Approximate values from a learned model (not calculations)

Calculations on the WSi2 (001)–Cr (110) interface with ML-r2SCAN+rVV10 (remark: this method failed a lab check) yield an adhesion work (no more than twice the surface energy of the metal) of 4.22 J m⁻².

Calculations on Al(001) on LaScO3(010) (orthorhombic perovskite structure) with ML-r2SCAN+rVV10 (remark: this method failed a lab check) yield an adhesion work (no more than twice the surface energy of the metal) of 1.48 J m⁻².

Calculations on the SrF2 (110)–Cd (0001) interface with ML-r2SCAN+rVV10 (remark: this method failed a lab check) yield an adhesion work (no more than twice the surface energy of the metal) of 0.401 J m⁻².

With ML-r2SCAN+rVV10, we obtain for Ag(111) on Sc2O3(110) (bixbyite structure) (remark: this method failed a lab check) an adhesion work (no more than twice the surface energy of the metal) of 0.83 J m⁻².